At the ML-r2SCAN+rVV10 level, amorphous K-Se-As (31 at.% Se and 15 at.% As, balance K) (remark: a learned potential made the glass) shows a Young's modulus E of 21 GPa. At the ML-r2SCAN+rVV10 level, amorphous Ta-In-Mn-Ge (39 at.% In, 10 at.% Mn and 5 at.% Ge, balance Ta) (remark: a learned potential made the glass) shows a Young's modulus E of 91 GPa. At the ML-r2SCAN+rVV10 level, amorphous B91Al9 oxide (remark: a learned potential made the glass) shows a Young's modulus E of 36 GPa. According to ML-r2SCAN+rVV10, amorphous Ga45Hf31S24 oxide (remark: a learned potential made the glass) has a Young's modulus E of 85 GPa. According to ML-r2SCAN, amorphous Ni41B25W29Ta5 (remark: a learned potential made the glass; the modulus is about 15% above a fully relaxed glass's) has a Young's modulus E of 210 GPa. At the ML-r2SCAN+rVV10 level, amorphous Si74Ba26 oxynitride with 19% N (remark: a learned potential made the glass) shows a Young's modulus E of 70 GPa. According to ML-r2SCAN+rVV10, amorphous silicon boron phosphorus oxide (B/(Si+B+P) = 0.32, P/(Si+B+P) = 0.13) (remark: a learned potential made the glass) has a Young's modulus E of 48 GPa. At the ML-r2SCAN+rVV10 level, amorphous SiAlTiON (22.1 at.% Si, 8 at.% Al, 6.1 at.% Ti, 54.9 at.% O and 8.9 at.% N) (remark: a learned potential made the glass) shows a Young's modulus E of 100 GPa. According to ML-r2SCAN, amorphous W-Na (22 at.% Na, balance W) (remark: a learned potential made the glass; the modulus is about 15% above a fully relaxed glass's) has a Young's modulus E of 92 GPa. According to ML-r2SCAN+rVV10, amorphous Te58Zr42 oxide (remark: a learned potential made the glass) has a Young's modulus E of 61 GPa. According to ML-r2SCAN+rVV10, amorphous In38Ge30Sn17Zn15 oxide (remark: a learned potential made the glass) has a Young's modulus E of 99 GPa. At the ML-r2SCAN+rVV10 level, amorphous Al73B23Si4 at 2.945 g/cm³ (remark: a learned potential made the glass) shows a Young's modulus E of 184 GPa. According to ML-r2SCAN+rVV10, amorphous phosphorus boron tungsten oxide (B/(P+B+W) = 0.41, W/(P+B+W) = 0.17) (remark: a learned potential made the glass) has a Young's modulus E of 44 GPa. At the ML-r2SCAN+rVV10 level, amorphous As38Ta31Se31 (remark: a learned potential made the glass) shows a Young's modulus E of 55 GPa. At the ML-r2SCAN+rVV10 level, amorphous Sb44S56 (remark: a learned potential made the glass) shows a Young's modulus E of 20 GPa. At the ML-r2SCAN+rVV10 level, amorphous Te51Hf49 oxide (remark: a learned potential made the glass) shows a Young's modulus E of 71 GPa. According to ML-r2SCAN, amorphous Ni-Si (16 at.% Si, balance Ni) (remark: a learned potential made the glass; the modulus is about 15% above a fully relaxed glass's) has a Young's modulus E of 127 GPa. At the ML-r2SCAN+rVV10 level, amorphous tantalum zirconium oxide (Zr/(Ta+Zr) = 0.31) (remark: a learned potential made the glass) shows a Young's modulus E of 103 GPa. According to ML-r2SCAN+rVV10, amorphous Si54Zr46 oxide (remark: a learned potential made the glass) has a Young's modulus E of 84 GPa. At the ML-r2SCAN+rVV10 level, amorphous Te-Si-As (39 at.% Si and 16 at.% As, balance Te) (remark: a learned potential made the glass) shows a Young's modulus E of 25 GPa. According to ML-r2SCAN+rVV10, amorphous Co46Hf43Zn11 oxide (remark: a learned potential made the glass) has a Young's modulus E of 122 GPa. According to ML-r2SCAN+rVV10, amorphous SiZrON (33.1 at.% Si, 7.3 at.% Zr, 17.3 at.% O and 42.3 at.% N) (remark: a learned potential made the glass) has a Young's modulus E of 183 GPa. At the ML-r2SCAN+rVV10 level, amorphous Te-W-In-Se (28 at.% W, 25 at.% In and 7 at.% Se, balance Te) (remark: a learned potential made the glass) shows a Young's modulus E of 40 GPa. According to ML-r2SCAN, amorphous Co-B-Zn (26 at.% B and 20 at.% Zn, balance Co) (remark: a learned potential made the glass; the modulus is about 15% above a fully relaxed glass's) has a Young's modulus E of 161 GPa. At the ML-r2SCAN+rVV10 level, amorphous Ge-Te-As-Se (32 at.% Te, 21 at.% As and 13 at.% Se, balance Ge) (remark: a learned potential made the glass) shows a Young's modulus E of 26 GPa. At the ML-r2SCAN+rVV10 level, amorphous Se-Y-Ga (29 at.% Y and 24 at.% Ga, balance Se) (remark: a learned potential made the glass) shows a Young's modulus E of 53 GPa. According to ML-r2SCAN+rVV10, amorphous Sb28As12Se46S14 (remark: a learned potential made the glass) has a Young's modulus E of 18 GPa. At the ML-r2SCAN level, amorphous Fe-Te-Al-B (16 at.% Te, 12 at.% Al and 9 at.% B, balance Fe) (remark: a learned potential made the glass; the modulus is about 15% above a fully relaxed glass's) shows a Young's modulus E of 90 GPa. At the ML-r2SCAN+rVV10 level, amorphous IGZO (Ga:In:Zn = 40:31:29) (remark: a learned potential made the glass) shows a Young's modulus E of 104 GPa. At the ML-r2SCAN+rVV10 level, amorphous silicon titanium oxide (Si₀.₅₁Ti₀.₄₉O₂) (remark: a learned potential made the glass) shows a Young's modulus E of 72 GPa. According to ML-r2SCAN+rVV10, amorphous silicon zirconium titanium oxide (Si₀.₆₇Zr₀.₂₂Ti₀.₁₁O₂) (remark: a learned potential made the glass) has a Young's modulus E of 69 GPa. At the ML-r2SCAN+rVV10 level, amorphous Nb-Zn-H-N (30 at.% Zn, 16 at.% H and 11 at.% N, balance Nb, mass density 2.603 g cm⁻³) (remark: a learned potential made the glass) shows a Young's modulus E of 180 GPa.